Properties predicted by machine learning for known or invented materials (not calculations).

[ML-r²SCAN] Gd2Cu2O2TeS [P4mm]: m_h* = 0.65 m0
[ML-r²SCAN] Sc3Pd13 [I4/mmm]: estimated E_g = 0.00 eV
[ML-r²SCAN] K3Pa3As2P4 [P-3m1]: shear modulus of elasticity = 26.4 GPa
[ML-r2SCAN+rVV10] Pnma LaFeO3(110) on P63/mmc BN(0001) (remark: this method failed a lab check): ideal work of separation (W_sep) = 0.39 J/m^2